Learned estimates of DFT results for known or invented materials.

ML-r2SCAN+rVV10 predicts that Zr₃H₂RuSeCl₁₃ (space group Pm) has an effective mass of holes of 12.6 m₀. ML-r2SCAN+U predicts that CaMnF₄ (space group C2/c) has an effective mass of holes of 13.9 m₀. ML-r2SCAN+rVV10 gives Na₃H₂I₃ (space group C2/m) an effective mass of holes of 2.22 m₀. ML-r2SCAN+rVV10 predicts that NbOIBrCl (space group C2) has an effective mass of holes of 1.93 m₀. ML-r2SCAN+rVV10 gives C₄H₁₄F₄CdN₂ (space group P2₁/c) an effective mass of holes of 4.1 m₀. ML-r2SCAN+U gives BaCrSe₂O₈ (space group P2/c) an effective mass of holes of 10.6 m₀. ML-r²SCAN gives AgLiGaF₅ (space group C2/c) an effective mass of holes of 16.8 m₀. ML-r2SCAN+rVV10 predicts that Sr₂ZnSb₂ (space group Ibam) has an effective mass of holes of 0.43 m₀. ML-r²SCAN predicts that potassium silicide (KSi) (space group P4̄3n) has an effective mass of holes of 2.97 m₀. ML-r2SCAN+U gives BaGeVO₅ (space group C2/c) an effective mass of holes of 4.7 m₀. ML-r2SCAN+rVV10 gives Ba₄SbPO (space group I4mm) an effective mass of holes of 0.39 m₀. ML-r2SCAN+rVV10 predicts that Cs₃K₃RbLiTi₂Se₈ (space group P4/n) has an effective mass of holes of 3.3 m₀. ML-r2SCAN+rVV10 gives CsCdThPSe₂ (space group Cmc2₁) an effective mass of holes of 1.15 m₀. ML-r²SCAN predicts that Ba₄Ga(CN₂)N₃ (space group P2₁/c) has an effective mass of holes of 3.3 m₀. ML-r2SCAN+rVV10 predicts that BiSc₇Br₁₂ (space group R3̄) has an effective mass of holes of 3.5 m₀. ML-r²SCAN predicts that Nb3As6TeO24 (space group R3) has an effective mass of holes of 7.7 m₀. ML-r2SCAN+rVV10 gives SrDyCuSe₃ (space group Cmcm) an effective mass of holes of 0.83 m₀. ML-r2SCAN+rVV10 gives KCuCl2F (space group Fmmm) an effective mass of holes of 1.23 m₀. ML-HSE06 with spin-orbit coupling where it matters, averaged at 300 K gives Ca₉Zn₈Hg₆Se₃S₂₀ (space group I4̄m2) an average hole effective mass (HSE06) of 1.30 m₀. ML-r2SCAN+rVV10 predicts that CdBH₁₈S₁₃N₂O₂ (space group P1̄) has an effective mass of holes of 10.1 m₀. ML-r²SCAN predicts that manganese gallate (MnGa₂O₄) (space group C2/c) has an effective mass of holes of 5.6 m₀. ML-r2SCAN+U gives Li2MnTi3O8 (space group P31c) an effective mass of holes of 13.3 m₀. ML-r²SCAN predicts that K₂LiInAs₂ (space group Ibam) has an effective mass of holes of 0.87 m₀. ML-r²SCAN gives LiBiW₂O₈ (space group P1̄) an effective mass of holes of 2.18 m₀. ML-r²SCAN predicts that NaYZnWO₆ (space group P2₁) has an effective mass of holes of 3.7 m₀. ML-r2SCAN+U+rVV10 predicts that Li₂WCl₆ (space group R3̄) has an effective mass of holes of 3.9 m₀. ML-r2SCAN+rVV10 predicts that C20H14Cl2 (space group P21/c) has an effective mass of holes of 5.2 m₀. ML-r²SCAN gives ZnPdS₂ (space group P2/c) an effective mass of holes of 1.01 m₀. ML-r²SCAN predicts that Sr4Cr2O7 (space group P-3m1) has an effective mass of holes of 8.2 m₀. ML-r2SCAN+U predicts that NaAlTi3O8 (space group Cm) has an effective mass of holes of 5.0 m₀. ML-r²SCAN gives Sr₂TiO(PO₄)₂ (space group Cc) an effective mass of holes of 5.2 m₀. ML-r²SCAN predicts that BaLu₂O₄ (space group Cmcm) has an effective mass of holes of 2.76 m₀.